Machine-learning estimates, not calculations

ML-estimated r²SCAN+rVV10 predicts that tetragonal Y2BiO2(001) on top of hexagonal Tm(10-10) has a work of separation of 2.65 J/m^2.

ML-estimated r²SCAN+rVV10 predicts that orthorhombic SiSe2(110) on top of orthorhombic Sr2Ta2O7(010) has a work of separation of 0.23 J/m^2.